Output of a DFT surrogate for materials that may not exist (not first-principles results).

Formula  Space group  Case  Functional  Remark  Result
MnBa2H6  Fm-3m  -  ML-r2SCAN  -  reflectance (λ = 550 nm) 14.4 %
CoCa2SbS6  P2_1/c  -  ML-r2SCAN+U  -  ΔE to next CB (same spin) 0.01 eV
Sn2ZnMgK4  C2/m  -  ML-r2SCAN  -  energy of the next conduction band above the lowest one 0.32 eV
Al2C3N6  R-3c  temperature: 300 K  ML-r2SCAN  -  median phonon group velocity (heat-carrying modes) 4.56 km s⁻¹
Sn5Ni6Zr3  Immm  -  ML-r2SCAN  -  Poisson ratio 0.325
arsenic(III) oxide(1 0 0) surface  Pnma  -  ML-r2SCAN+rVV10  -  direction-averaged surface stress (tensile positive) 0.00 N/m
Mo12PtGa3  Pmmm  -  ML-r2SCAN  -  product of resistivity and electron mean free path along the most favourable axis 15.2 ×10⁻¹⁶ Ω m²
TlMgF5  I-42d  -  ML-r2SCAN  -  hole effective mass in the ab plane 7.1 m_e
Sr2YAgSe4  P2/m  -  ML-r2SCAN+rVV10 shifted to the HSE06 gap  -  predicted absorption onset relative to the band gap 0.948 eV
Ba2AlC2O6F3  Pbcn  Mg replacing Al (Mg_{Al})  ML-r2SCAN with HSE06 band edges  further charges may be stable  E_CBM - E(0/-) 6.13 eV
amorphous Ta67La19B14  -  -  ML-r2SCAN  a learned potential made the glass  mean nearest-neighbour bond distance 3.040 Å
P4/mmm FeNi(001) on I4/mmm Ca4As2O(001)  -  -  ML-r2SCAN+rVV10  -  closest atomic contact across the interface 2.59 Å
Sn2Sr5As6  I4cm  -  ML-r2SCAN+rVV10  -  ΘD from the first moment of the phonon DOS 237 K
NbRhP  P-62m  -  ML-r2SCAN  -  elastic tensor component C44 106.1 GPa
hexagonal Nb2GaC(0001) deposited on rhombohedral KErS2(10-14), fit 2  -  -  ML-r2SCAN+rVV10  -  closest atomic contact across the interface 2.54 Å
HfCaF6  Imm2  -  ML-r2SCAN+SOC  -  energy separation of the spin-split valence bands 0.59 meV